formula	symmetry	system	theory	remark	result
TaRu(101) on top of NiCoO2(0001) [R-3m], lattice match 4	-	-	ML-r²SCAN+rVV10	this method failed a lab check	ideal work of separation (W_sep) 4.5 J m⁻²
Si0.21875Ge0.65625Sn0.125/SiGe (21.875% Ge) heterojunction, (110) orientation, at the in-plane lattice constant of GaAs	-	-	ML-HSE06+SOC	this method failed a lab check	conduction band lineup (Si0.78125Ge0.21875 measured from Si0.21875Ge0.65625Sn0.125) -0.2 eV
sodium orthotantalate	No. 13	neutral missing Na atom, Na-rich	ML-r²SCAN	-	E_form 4.6 eV
LaCuCaTe	No. 129	(103) slab	ML-GGA-PBEsol	-	specific surface energy 0.6 J m⁻²